Estimated by a model fitted to DFT

compound & theory & remark & result \\
\hline
Ti$_3$Al(0001) [P6$_3$/mmc] on Tc(0001) [P6$_3$/mmc] & ML-predicted r2SCAN+rVV10 & - & work of separation (WoS) 5.1 J m⁻² \\
W(110) on RuO2(100) (rutile structure) & ML-predicted r2SCAN+rVV10 & this method has passed no lab check, and failed one on pairs that react & interfacial cleavage energy 4.4 J m⁻² \\
MgB$_2$(10$\bar{1}$1) [P6/mmm] on Cr(100) [Im$\bar{3}$m] & ML-predicted r2SCAN+rVV10 & - & work of separation (WoS) 3.4 J m⁻² \\
P4/mmm FePd(101) on I4/mmm HfH2(101) & ML-predicted r2SCAN+rVV10 & - & work of separation (WoS) 2.9 J m⁻² \\